A fitted model's guesses for known or invented materials (not calculations).

Within ML-r2SCAN, BaSr7Ca8Si8 in I-4 is found to have a hole eff. mass of 1.18 m_e.
Within ML-r2SCAN, BaMg3B2O6F2 in P-3 is found to have a hole eff. mass of 5.8 m_e.
Hf3B4O12 in I-43d was studied in ML-r2SCAN, where its hole eff. mass equals 4.8 m_e.
Within ML-r2SCAN, Mo3In2O12 in C2/c is found to have a hole eff. mass of 10.0 m_e.
Within ML-r²SCAN+rVV10, CdLiTeCl in I2_12_12_1 is found to have a hole eff. mass of 0.89 m_e.
Cs3Sb2I6Br3 in P-3m1 was studied in ML-r²SCAN+rVV10, where its hole eff. mass equals 0.74 m_e.
Within ML-r2SCAN, Na2InPIr2O10 in Pm is found to have a hole eff. mass of 3.14 m_e.
Within ML-r²SCAN+U+rVV10, GeIr2F12 in R-3 is found to have a hole eff. mass of 18.0 m_e.